Surrogate-model predictions

estimated HSE06 run on Si, substitutional selenium dopant paired with a vanadium interstitial defect finished: complex binding energy (positive means attraction) for Se(Si)^• + vanadium(i)^• ⇌ (Se(Si)-vanadium(i))^•• = 0.45 eV
surrogate HSE06 run on zinc-blende GaSb in F-43m, F interstitial immediately neighbouring a single Sb vacancy finished: neutral complex dissociation energy = 1.92 eV
ML-HSE06 run on alpha-quartz SiO2, 1NN complex of substitutional Y on the Si site with one Sr atom in place of a host Si atom finished: binding energy (positive if they attract) (between neutral defects) = -0.15 eV
ML-estimated HSE06 run on α-Al2O3, nearest-neighbor pair of a V_Al vacancy and Re in place of one Al atom finished: binding energy of the pair in charge state -2 = 1.76 eV